Q: What does ML-r2SCAN with HSE06 band edges give for a missing selenium atom in Ge1 Lu1 Se3 (space group P$\bar{3}$1m) (in the growth that favours it most) (remark: further charges may be stable)?
A: The defect formation energy with E$_{F}$ halfway between the VBM and CBM is 1.82 eV.

Task: estimate the ML-r2SCAN with HSE06 band edges result for a missing fluorine atom in F1 Na3 Se1 (space group Pm$\bar{3}$m) (in the growth that favours it most) (remark: further charges may be stable).
Answer: defect formation energy with E$_{F}$ halfway between the VBM and CBM -0.08 eV

Q: What does an ML model of the study of a defect (r2SCAN, against HSE06's band edges) give for copper replacing gallium in Ga1 Mg2 N4 Sb1 (space group Pmn2$_{1}$) (remark: further charges may be stable)?
A: The defect formation enthalpy at mid-gap E$_{F}$ under the growth conditions most favourable to the defect is 3.08 eV.

Q: What does ML-r2SCAN+rVV10 with HSE06 band edges give for Ca on In's site in Ca3In2P4 (space group C2/c) (in the growth that favours it most) (remark: further charges may be stable)?
A: The defect formation energy with E$_{F}$ halfway between the VBM and CBM is 0.77 eV.

Task: estimate the ML-r2SCAN+rVV10 with HSE06 band edges result for a missing terbium atom in K1 Tb1 Te2 (space group R$\bar{3}$m) (in the growth that favours it most) (remark: further charges may be stable).
Answer: defect formation energy with E$_{F}$ halfway between the VBM and CBM 1.74 eV

Q: What does ML-r2SCAN+rVV10 with HSE06 band edges give for nitrogen replacing sulfur in Ag2 In2 S1 Te3 (space group C2) (in the growth that favours it most) (remark: further charges may be stable)?
A: The defect formation energy with E$_{F}$ halfway between the VBM and CBM is 2.94 eV.

Q: What does ML-r2SCAN+rVV10 with HSE06 band edges give for N on Te's site in Ba2GeTe2Se2 (space group P21/m) (in the growth that favours it most) (remark: further charges may be stable)?
A: The defect formation energy with E$_{F}$ halfway between the VBM and CBM is 3.44 eV.

Task: estimate the ML model of the study of a defect (r2SCAN, against HSE06's band edges) result for a native selenium interstitial in Ba3 O6 Pd1 Se3 Sn2 (space group Cc) (remark: further charges may be stable).
Answer: defect formation enthalpy at mid-gap E$_{F}$ under the growth conditions most favourable to the defect 1.77 eV

Q: What does ML-r2SCAN+rVV10 with HSE06 band edges give for Mg on Ga's site in AgCd2GaSe4 (space group I-42m) (in the growth that favours it most) (remark: further charges may be stable)?
A: The defect formation energy with E$_{F}$ halfway between the VBM and CBM is 0.55 eV.

Q: What does an ML model of the study of a defect (r2SCAN, against HSE06's band edges) give for As on Ge's site in Ge (space group Fd-3m) (remark: further charges may be stable)?
A: The defect formation enthalpy at mid-gap E$_{F}$ under the growth conditions most favourable to the defect is 0.41 eV.

Task: estimate the ML-r2SCAN with HSE06 band edges result for strontium replacing silver in fischesserite Ag$_{3}$AuSe$_{2}$ (in the growth that favours it most) (remark: further charges may be stable).
Answer: defect formation energy with E$_{F}$ halfway between the VBM and CBM 0.93 eV

Q: What does an ML model of the study of a defect (r2SCAN+rVV10, against HSE06's band edges) give for the sulfur interstitial in As4 Cd1 Si2 Zn1 (space group I$\bar{4}$) (remark: further charges may be stable)?
A: The defect formation enthalpy at mid-gap E$_{F}$ under the growth conditions most favourable to the defect is 2.60 eV.